Machine-learning estimates, not calculations

{"compound": "ZnTe", "space_group": "F-43m", "system": "Hf on Zn's site next to interstitial Cr", "method": "ML-HSE06", "binding energy (positive means attraction) for Hf_Zn^2+ + Cr_i^0 → (Hf_Zn–Cr_i)^2+ [eV]": 0.35}
{"compound": "baddeleyite-type HfO2", "system": "oxygen-tin pair (O_Hf–Sn_Hf)", "method": "ML-estimated HSE06", "remark": "shallow levels aren't counted", "(1−/0) acceptor level above the valence band [eV]": 3.18}
{"compound": "bixbyite In2O3", "system": "migration of the Ba_In–V_In pair, 4- charge state", "method": "ML-estimated HSE06", "migration barrier [eV]": 2.36}
{"compound": "beta-Si3N4", "system": "germanium-niobium pair (Ge_Si–Nb_Si)", "method": "surrogate HSE06", "remark": "shallow levels aren't counted", "(1−/0) acceptor level above the valence band [eV]": 4.07}
{"compound": "c-Si", "system": "aluminum-manganese pair (Al_Si–Mn_i)", "method": "ML-predicted HSE06", "binding energy (positive means attraction) for Fermi energy at the valence band edge [eV]": 1.2}
{"compound": "3C-SiC", "space_group": "F-43m, cubic", "system": "cobalt-oxygen pair (Co_Si–O_C)", "method": "surrogate HSE06", "binding energy (positive means attraction) for Co_Si^1- + O_C^2+ → (Co_Si–O_C)^1+ [eV]": 2.04}
{"compound": "bromellite (BeO)", "system": "vacancy-iron pair (V_Be–Fe_i)", "method": "ML-HSE06", "remark": "shallow levels aren't counted", "(4−/2−) transition level above the valence band [eV]": 9.48}
{"compound": "tungstenite (WS2)", "space_group": "P63/mmc, hexagonal", "system": "vacancy-beryllium pair (V_S–Be_i)", "method": "estimated HSE06", "binding energy (positive means attraction) for V_S^1- + Be_i^1+ → (V_S–Be_i)^0 [eV]": 2.17}